Estimated by a model fitted to DFT

α-Al2O3, single Li interstitial in the first coordination shell of the Na_i defect by ML-predicted HSE06 => equilibrium binding energy at mid-gap -0.22 eV
diamond, nearest-neighbor pair of a vacancy on the carbon site and silver on the carbon site by ML-estimated HSE06 => neutral complex dissociation energy 9.26 eV
diamond cubic Si (space group Fd-3m), palladium atom occupying a silicon site beside a N_Si substitution by ML-estimated HSE06 => binding energy (positive if they attract) (N_Si(0) + Pd_Si(-1) → N_Si–Pd_Si(-1)) 1.78 eV
zinc-blende InP (space group F-43m), As_In-As_In pair by ML-estimated HSE06 => pair binding energy at total charge +2 0.34 eV
orthorhombic Si2N2O, substitutional La on the Si site next to Al substituting for Si by surrogate HSE06 => complex binding energy for total charge -2 -0.71 eV
3C-SiC (space group F-43m), Cl_C-F_C complex by ML-predicted HSE06 => binding energy with the Fermi level at mid-gap -0.04 eV
α-quartz SiO2 (space group P3221), one Si atom in an interstitial position as a nearest neighbour of the Li_Si substitutional defect by surrogate HSE06 => binding energy (positive if they attract) (Li_Si(-1) + Si_i(+2) → Li_Si–Si_i(+1)) 6.76 eV
polar orthorhombic HfO2, nearest-neighbour pair of one Fe atom in an interstitial position and substitutional Mg on the Hf site by ML-HSE06 => binding energy for Mg_Hf(-2) + Fe_i(-2) → Mg_Hf–Fe_i(-4) -0.16 eV